Estimates, from a fitted model

For each compound: ML-estimated band gap [electron-volts]; ML-estimated atomic volume [Å^3]; ML-estimated melting point T_m [kelvins]
V4Ag1.4Na0.6O11: 1.82, 13.15, 989
FeN1.8Br0.2O2S2: 2.32, 17.62, 682
Al3Tl8In3As2Se16: 1.63, 28.2, 824
MgBaCl4: 7.48, 26.9, 950
Ga1.3Sb0.7Se0.15: 0.60, 24.6, 799
LaHOS: 3.99, 16.92, 1222
YBi1.79Sb0.21ClO4: 2.35, 16.47, 1400
LiErTe2: 1.86, 28.3, 1600
Sb0.06P0.94: 0.60, 20.7, 845
Pr2SiB2O8: 6.43, 11.19, 1701
La2SiZnO6 (P21/c, monoclinic): 5.07, 11.92, 1860
Imma LiVCuS4: 0.64, 18.05, 960
EuNb0.2P0.8O4: 3.25, 12.32, 1682
Bi2Co0.1Fe3.9O9: 2.05, 13.25, 1428
EuS0.5Se0.5: 1.85, 28.2, 2086
Ni2Sn3O8: 2.81, 11.36, 2025
Ga1.5In0.5Te3: 1.10, 32.1, 997
Cs2Hf0.25Zr0.75Cl6: 4.82, 31.3, 1057
SmB(AsO4)2: 5.19, 12.43, 1412
KTa3(SeO6)2: 3.98, 14.94, 1360
Cs4S3: 2.32, 39.5, 831
RbMgAl0.4B0.6O3: 5.72, 14.24, 1505
La8Sm2S15: 2.25, 24.7, 1940
ZnC2S2N2: 4.17, 18.58, 564
Co3Sb4Sm2Te12: 0.21, 28.3, 1021
K2PdN2: 1.14, 19.81, 898
Ta4ZnCoO12: 3.15, 11.46, 1861
CeAg2P2: 0.60, 19.86, 1439
Cu0.96Co0.04CrO2: 3.13, 10.92, 1952
RuSF: 1.10, 13.93, 1228
LuRh3F12: 2.60, 12.71, 1044
InYb0.1Sn1.9I5: 1.82, 37.4, 560